Rough figures, taken from calculations and perturbed at random.

At the approximate DFT (r2SCAN) level, the minimum computed energy of the pair at 4.87 Å relative to the pair at its shortest separation (total charge +1) for F on O's site next to Sn on Hf's site in monoclinic HfO2 (P21/c) is -0.04 eV.
Note that the approximate DFT (r2SCAN) minimum computed energy of the pair at 5.68 Å relative to the pair at its shortest separation (total charge +1) for the P_{Ge}-Sn_{Ge} complex in diamond-cubic germanium is about 0.2 eV.
Based on approximate DFT (r2SCAN), the minimum computed energy of the pair at 4.54 Å relative to the pair at its shortest separation (total charge -3) for the C_{O}-Y_{Zr} complex in ordered Hf₀.₅Zr₀.₅O₂ (Pc, ordered arrangement of the alloy atoms) is estimated at -0.67 eV.
Here the minimum computed energy of the pair at 3.94 Å relative to the pair at its shortest separation (total charge -2) for the N_{O}-Zn_{Ga} complex in indium gallium zinc oxide (P2/m, ordered arrangement of the alloy atoms) is given by approximate DFT (r2SCAN) as about -0.1 eV.
What does approximate DFT (r2SCAN) give for the minimum computed energy of the pair at 4.54 Å relative to the pair at its shortest separation (total charge -3) of the Sr_{Hf}-Y_{Hf} complex in monoclinic hafnium(IV) oxide (P2₁/c)? about 0.16 eV.
